Machine-learning estimates, not calculations

When In(110) (I4/mmm) on Ba3SnO(111) (Pm-3m) is calculated with estimated r²SCAN+rVV10, the work of separation is 1.41 J/m².
We ran estimated r²SCAN+rVV10 on F-43m NiMnSb(100) on R3m GeTe(11-20) (remark: this method failed a lab check: work of separation) and found that its work of separation is 1.86 J/m².
We ran estimated r²SCAN+rVV10 on YH2(111) (Fm-3m) on Li(110) (Im-3m) and found that its work of separation is 0.9 J/m².
When PdCoO2(0001) (R-3m) on ScS(100) (Fm-3m) is calculated with estimated r²SCAN+rVV10, the work of separation is 4.5 J/m².
We ran estimated r²SCAN+rVV10 on Ni(001) on N-ended Ta2N(0001) (ε-Fe2N structure) (remark: this method has passed no lab check, and failed one on pairs that react) and found that its work of separation is 3.25 J/m².
When Li(100) (Im-3m) on NbN(100) (Fm-3m) is calculated with estimated r²SCAN+rVV10, the work of separation is 1.61 J/m².
We ran estimated r²SCAN+rVV10 on Fm-3m Pt(111) on R-3m Ba3As2O8(0001) (remark: this method failed a lab check: work of separation) and found that its work of separation is 0.6 J/m².
When Sr3SnO(100) (Pm-3m) on BaBiO3(10-1) (C2/m) is calculated with estimated r²SCAN+rVV10 (remark: this method failed a lab check: work of separation), the work of separation is 2.77 J/m².
We ran estimated r²SCAN+rVV10 on Fd-3m Si(110) on I4/mmm RbAgO(110) and found that its work of separation is 0.81 J/m².
When CoPt(101) (P4/mmm) on Nb5B6(010) (Cmmm) is calculated with estimated r²SCAN+rVV10, the work of separation is 4.7 J/m².
When YRh2(110) (Fd-3m) on Rb2PtS2(001) (Immm) is calculated with estimated r²SCAN+rVV10 (remark: this method failed a lab check: work of separation), the work of separation is 1.23 J/m².
We ran estimated r²SCAN+rVV10 on NiSi2(110) (Fm-3m) on PtGe(001) (Pnma) and found that its work of separation is 2.02 J/m².